ZnCdTe2 (space group I-42d), interstitial Te, in the growth that favours it most by ML-r2SCAN with HSE06 band edges (remark: further charges may be stable) => formation energy with Fermi level in mid gap 2.06 eV